# ML estimates for real and hypothetical materials (not calculations)

NaFeTi2O6 (C2/c) by ML-r2SCAN+U -> phonon zero-point energy EZP 68.5 meV atom⁻¹
Sm2O2(O2) (C2/m) by ML-r²SCAN -> phonon zero-point energy EZP 59.3 meV atom⁻¹
Cs4KLiAl2F12 (R-3m) by ML-r2SCAN+U -> phonon zero-point energy EZP 47.3 meV atom⁻¹
Co2(TeO3)I2 (P31m) by ML-r2SCAN+U+rVV10 -> phonon zero-point energy EZP 43.5 meV atom⁻¹